| Crystal | Method | Remark | Work of separation per unit area [J/m²] |
|---|---|---|---|
| hexagonal La(0001)/La$_4$O$_4$Se$_3$(110) | ML-r2SCAN+rVV10 | this method failed a lab check | 2.13 |
| Mg(0001)/Ba$_4$As$_2$O(001) | ML-r2SCAN+rVV10 | this method failed a lab check | 0.60 |
| Co$_2$Si(100)/MgTe$_2$O$_5$(001) | ML-r2SCAN+rVV10 | this method failed a lab check | 1.96 |
| rhombohedral BaTiO$_3$(11-20)/NbB$_2$(10-11) | ML-r2SCAN+rVV10 | this method failed a lab check | 1.49 |
| YRh$_2$(100)/Bi$_{12}$GeO$_{20}$(100) | ML-r2SCAN+rVV10 | this method failed a lab check | 2.89 |
| hexagonal C(0001)/rhombohedral LaAlO$_3$(0001) | ML-r2SCAN+rVV10 | this method failed a lab check | 0.32 |
| Pm-3m TiIr3(111) on Fm-3m SrO(100) | ML-r2SCAN+rVV10 | this method failed a lab check | 1.20 |
| PtO$_2$(010)/AlInAs$_2$(112) [zincblende (110)] | ML-r2SCAN+rVV10 | this method failed a lab check | 2.99 |
| Fm-3m LaTe(100) on Pm-3m LuMg(100) | ML-r2SCAN+rVV10 | this method failed a lab check | 1.33 |
| Pm-3m CuAu3(111) on Fm-3m Cu(111), fit 3 | ML-r2SCAN+rVV10 | this method failed a lab check | 3.03 |
| Bi$_2$GeO$_5$(100)/RuAl$_2$(001) | ML-r2SCAN+rVV10 | this method failed a lab check | 2.35 |
| Fd-3m TiW(100) [bcc (100)] on P63/mmc NbSe2(0001) | ML-r2SCAN+rVV10 | this method failed a lab check | 2.68 |
| Li$_2$S(110)/TiS$_3$(001) | ML-r2SCAN+rVV10 | this method failed a lab check | 0.30 |
| PbSe(100)/Hg$_3$O$_4$(100) [Pbam] | ML-r2SCAN+rVV10 | this method failed a lab check | 0.92 |
| AuSn(10-11)/LaSb$_5$O$_{12}$(10-11) | ML-r2SCAN+rVV10 | this method failed a lab check | 0.96 |
| Pt(111)/PbSb$_2$O$_6$(10-12) | ML-r2SCAN+rVV10 | this method failed a lab check | 1.42 |